Estimates, from a fitted model

For each compound: ML-estimated dielectric constant; ML-estimated heat conductivity [W/(m K)]
BaZrGe<sub>3</sub>S<sub>9</sub>, 11.8 0.83
Sr<sub>5</sub>Ta<sub>2</sub>Sb<sub>2</sub>O<sub>15</sub>, 21.9 1.65
Sr<sub>6</sub>SnO<sub>8</sub>, 11.2 2.92
Ba<sub>2</sub>YbNbSm<sub>0.0027</sub>Gd<sub>0.0153</sub>O<sub>6.036</sub>, 34.3 3.02
HoTiSbO<sub>6</sub>, 18.9 4.01
FeTeWO<sub>6</sub>, 16.1 1.87
CoBiS<sub>3</sub>, 26.7 1.58
CsGdSe<sub>2</sub>, 11.7 1.41
K<sub>3</sub>Na<sub>2</sub>AlZn<sub>2</sub>F<sub>12</sub>, 7.2 1.64
Y<sub>3</sub>SbF<sub>14</sub>, 7.1 1.98
Nd1.95Gd0.05HgO4, 15.8 1.89
NaYCrMoO8, 9.8 3.22
Ba2EuCoO5, 17.0 2.12
Ca<sub>3</sub>Sr<sub>2</sub>Nb<sub>4</sub>O<sub>15</sub>, 39.9 1.33
CaZr(TiO3)3, 49.2 1.78
LiNbSe<sub>2</sub>O<sub>7</sub>, 23.5 1.68